Estimates for ideal, clean interfaces

compound & functional & remark & result \\
\hline
YP (100) (Fm-3m)/Pt (100) (Fm-3m) stack & ML-predicted r2SCAN+rVV10 & - & interface separation energy 3.3 J/m^2 \\
Sn (110) (I41/amd)/BaTiO3 (210) (P4mm) stack & ML-predicted r2SCAN+rVV10 & this method failed a lab check: work of separation & interface separation energy 0.9 J/m^2 \\
PtTe2 (0001) (P-3m1)/YCuS2 (001) (Pnma) stack & ML-predicted r2SCAN+rVV10 & this method failed a lab check: work of separation & interface separation energy 0.4 J/m^2 \\
TaAs (101) (I41md)/TaSe3 (001) (P21/m) stack & ML-predicted r2SCAN+rVV10 & - & interface separation energy 1.1 J/m^2 \\
Pm-3m ThRh3(110) on Immm Nb3B4(001) & ML-predicted r2SCAN+rVV10 & - & interface separation energy 5.2 J/m^2 \\
NbRu (101) (P4/mmm)/PtS2 (0001) (P-3m1) stack & ML-predicted r2SCAN+rVV10 & this method failed a lab check: work of separation & interface separation energy 2.3 J/m^2 \\
P6/mmm NbAu2(10-10) on Fm-3m NiSi2(110) & ML-predicted r2SCAN+rVV10 & - & interface separation energy 3.5 J/m^2 \\
RuO2 (110) (P42/mnm)/DyH2 (110) (Fm-3m) stack & ML-predicted r2SCAN+rVV10 & - & interface separation energy 3.4 J/m^2 \\
I4/mmm TiAl3(101) on P63/mmc LiO(10-10) & ML-predicted r2SCAN+rVV10 & this method failed a lab check: work of separation & interface separation energy 2.9 J/m^2 \\
film of Sc (0001) on α-silicon nitride-type Si3N4 (10−10) & ML-predicted r2SCAN+rVV10 & this method failed its lab check & work of interfacial separation per unit area 3.6 J/m^2 \\
PtAl (100) (P213)/Ta3B2 (100) (P4/mbm) stack & ML-predicted r2SCAN+rVV10 & - & interface separation energy 3.7 J/m^2 \\
C (100) (Fd-3m)/RbCl (100) (Fm-3m) stack & ML-predicted r2SCAN+rVV10 & - & interface separation energy 0.3 J/m^2 \\
Fddd TiSi2(111) on F-43m InSb(110) & ML-predicted r2SCAN+rVV10 & this method failed a lab check: work of separation & interface separation energy 0.9 J/m^2 \\
Fm-3m Au(110) on P4/mmm NbRu(110) & ML-predicted r2SCAN+rVV10 & - & interface separation energy 3.5 J/m^2 \\
Ta3Al2C (100) (P4132)/MgAg (100) (Pm-3m) stack & ML-predicted r2SCAN+rVV10 & - & interface separation energy 2.6 J/m^2 \\
Sc3InN (111) (Pm-3m)/InN (11-20) (P63mc) stack & ML-predicted r2SCAN+rVV10 & this method failed a lab check: work of separation & interface separation energy 3.3 J/m^2 \\
Fm-3m Co2MnGa(110) on C2/m Ti8Se3(001) & ML-predicted r2SCAN+rVV10 & - & interface separation energy 3.3 J/m^2 \\
K2PtS2 (011) (Immm)/GaAs (100) (F-43m) stack & ML-predicted r2SCAN+rVV10 & - & interface separation energy 0.7 J/m^2 \\
BiAlO3 (11-20) (R3c)/Li2Te (110) (Fm-3m) stack & ML-predicted r2SCAN+rVV10 & - & interface separation energy 1 J/m^2 \\
Cmcm Hf3AlN(001) on C2/m Ga4GeO8(001) & ML-predicted r2SCAN+rVV10 & this method failed a lab check: work of separation & interface separation energy 3.3 J/m^2 \\
Cr2AlC (10-10) (P63/mmc)/Cr3C2 (101) (Pnma) stack & ML-predicted r2SCAN+rVV10 & - & interface separation energy 4.5 J/m^2 \\
MoSi2 (001) (I4/mmm)/SrHfO3 (001) (Pnma) stack & ML-predicted r2SCAN+rVV10 & this method failed a lab check: work of separation & interface separation energy 1.8 J/m^2 \\
LuMg (110) (Pm-3m)/NdHg (110) (Pm-3m) stack & ML-predicted r2SCAN+rVV10 & - & interface separation energy 2.2 J/m^2 \\
TaSb2 (001) (C2/m)/YNiSb (110) (F-43m) stack & ML-predicted r2SCAN+rVV10 & this method failed a lab check: work of separation & interface separation energy 2.3 J/m^2 \\
InP (110) (F-43m)/CsO (010) (Immm) stack & ML-predicted r2SCAN+rVV10 & - & interface separation energy 0.5 J/m^2 \\
SrMg2Bi2 (0001) (P-3m1)/Ca5P3O12F (0001) (P63/m) stack & ML-predicted r2SCAN+rVV10 & - & interface separation energy 1 J/m^2 \\
ZrGe2 (010) (Cmcm)/Ni2Ge (001) (Pnma) stack & ML-predicted r2SCAN+rVV10 & - & interface separation energy 3.9 J/m^2 \\
VN (100) (Fm-3m)/Ta2Ni (101) (I4/mcm) stack & ML-predicted r2SCAN+rVV10 & - & interface separation energy 3.2 J/m^2 \\
PtGe2 (101) (Pnnm)/AgI (110) (F-43m) stack & ML-predicted r2SCAN+rVV10 & this method failed a lab check: work of separation & interface separation energy 0.7 J/m^2 \\
FePt (101) (P4/mmm)/Sc5Si3 (10-10) (P63/mcm) stack & ML-predicted r2SCAN+rVV10 & - & interface separation energy 3.9 J/m^2 \\
film of Li (110) on RhSi (110) & ML-predicted r2SCAN+rVV10 & this method has passed no lab check, and failed one on pairs that react & work of interfacial separation per unit area 2.4 J/m^2 \\
Ta3AlC2 (0001) (P63/mmc)/BaBiO3 (001) (C2/m) stack & ML-predicted r2SCAN+rVV10 & this method failed a lab check: work of separation & interface separation energy 2.4 J/m^2 \\